These calculated values have been blurred a little, so none is exact.

When W alloyed with Ag (T = 800 K) is treated with approximate r2SCAN meta-GGA, the segregation energy at the deepest site is about -1.76 eV.
With the approximate HSE06+SOC functional, the electron barrier from the first layer into the second for the interface of In0.375Al0.625As with In0.8125Al0.1875As on InP(001) works out to -0.4 eV.
Property: upper bound on the migration barrier (in all three dimensions); system: C migration by the vacancy mechanism in SnO2 (P42/mnm, rutile, on O's site, paired with a vacancy of O, charge 0, unpaired electrons: 2) (remark: At the lowest form or the saddle a carrier is only weakly bound, and spreads over much of the supercell); approximate r2SCAN meta-GGA value: about 2.16 eV.
Entry for P on Si's site next to interstitial H in Si2N2O (Cmc21) (remark: some electrons of P_Si–H_i(-4) may be the host's own; P_Si–H_i(-4) may not be converged; the host may rearrange around P_Si–H_i(-4)): approximate r2SCAN meta-GGA transition level above valence band (-2/-4) = 5.68 eV.
Checked the approximate r2SCAN meta-GGA upper bound on the migration barrier (in all three dimensions) for interstitial chlorine (Cl_i) diffusion in AlN (singly negative) (remark: r2SCAN's barrier changed by +0.32 eV from the smaller supercell to the larger, so it may not be converged in the cell's size) and got 1.8 eV.
Using approximate r2SCAN (VASP, on a learned potential's structure, cutoff ev: 450, mesh ang: 32, semicore: True), we find that the segregation energy per defect for a Σ3(112) W grain boundary co-doped with H at interstitial position 3 and Si on the small-volume W site is about 0.45 eV.
The approximate r2SCAN+rVV10 value of the work of separation for tetragonal tin dioxide (110)/orthorhombic Rb2P3 (001) is 0.37 J/m².
Within approximate r2SCAN+rVV10, the work of separation for C2/m CuAl(001) on Fm-3m PbS(100) (remark: this method failed a lab check: work of separation) comes to about 1.0 J/m².
The predicted hole barrier for a-Al0.6Zr0.4O1.7 on top of 1L molybdenum diselenide (remark: a learned potential made the glass; this method failed its lab check), using approximate r2SCAN with hybrid band edges, is about 2.90 eV.
If you need the binding energy (positive if they attract) (between neutral defects) for Te on P's site next to a vacancy of P in zinc-blende GaP (F-43m) (remark: Te_P–v_P can rearrange into a lower defect; v_P can rearrange into a lower defect), approximate HSE06 hybrid DFT gives about 1.90 eV.
Going by approximate r2SCAN (VASP, relaxed), the segregation energy from the bulk for boron replacing silicon at site 3 (surrounded by 3 Co and 2 Si) in atomic plane 1 of sample 4 of an amorphous Co0.50Si0.50 contact on silicon should be about 0.48 eV.
Approximate HSE06 hybrid DFT predicts the binding energy (positive if they attract) (between neutral defects) for B on Si's site next to vanadium (V, which isn't a vacancy) on Si's site in 4H-SiC (P63mc) to be 1.31 eV.
Within the approximate r2SCAN meta-GGA approximation, the lowest energy found relative to the nearest pair (charge -1, 4.04 Å apart) for C on O's site next to F on O's site in monoclinic ZrO2 (P21/c) takes the value 0.2 eV.
For an oxygen–chlorine defect pair (O_i–Cl_C) in 4H-SiC (P63mc), the transition level above valence band (+1/0) at the approximate HSE06 hybrid DFT level of theory is about 3.00 eV.
According to approximate r2SCAN+rVV10, the unrelaxed work of separation for 1L tungsten diselenide supported on iridium (111) equals 1.17 J/m².
Based on approximate r2SCAN meta-GGA, the partition energy (inside Al0.25Ga0.75N less inside GaN) for S in place of N at the interface of Al0.25Ga0.75N on GaN(0001) (2.85×10¹⁴ per cm²) is estimated at 0.12 eV.
When a vacancy–niobium defect pair (V_Ti–Nb_Ti) in rutile (TiO2) (remark: sensitive to the host's soft mode; the host may rearrange around Nb_Ti–v_Ti(+1); the host may rearrange around Nb_Ti–v_Ti(0)) is treated with approximate HSE06 hybrid DFT, the metastable transition level below conduction band (+1/0) is about 1.90 eV.
In this work, the hole barrier from the lower sheet into the upper for a lanthanum oxychloride/molybdenum disulfide heterobilayer (remark: this method failed a lab check: barrier for holes) at the approximate r2SCAN+rVV10 with HSE06 band edges level is about 1.40 eV.
